At the ML-r2SCAN meta-GGA level, La2Zr10Nb3Cu5 (Cmmm) shows an ε1 at 633 nm of -6.
At the ML-r2SCAN meta-GGA level, Sc3Rh2In4 (P-6, No. 174) shows an elastic modulus (E) of 118 GPa.